Estimates for ideal, clean interfaces

4H SiC(0001)A on P63/m Ba4Ta2O9(0001) was studied in ML-predicted r²SCAN+rVV10, where its interfacial work of separation equals 0.89 J m⁻². Within ML-predicted r²SCAN+rVV10, I4/mcm Ta2Si(112) on I4/mcm CoSn2(101) is found to have an interfacial work of separation of 2.84 J m⁻². Within ML-predicted r²SCAN+rVV10, a cubic CoAl (111)/xenotime TbPO4 (100) stack (remark: this method failed a lab check: work of separation) is found to have an interfacial work of separation of 1.31 J m⁻². a fcc Ag (110)/hexagonal AuSn (0001) stack was studied in ML-predicted r²SCAN+rVV10, where its interfacial work of separation equals 2.16 J m⁻². a rutile RuO2 (110)/orthorhombic Cs2P3 (111) stack was studied in ML-predicted r²SCAN+rVV10 (remark: this method failed a lab check: work of separation), where its interfacial work of separation equals 0.85 J m⁻². Within ML-predicted r²SCAN+rVV10, Pm-3m Ti3AlN(111) on P63/mmc Cr2AlC(0001) is found to have an interfacial work of separation of 5.63 J m⁻². Within ML-predicted r²SCAN+rVV10, P-3m1 Hf2N2S(0001) on Cmc21 Ag2GeS3(100) is found to have an interfacial work of separation of 0.57 J m⁻². a bcc Cr (110)/cubic Si (100) stack was studied in ML-predicted r²SCAN+rVV10 (remark: this method failed a lab check: work of separation), where its interfacial work of separation equals 3.06 J m⁻².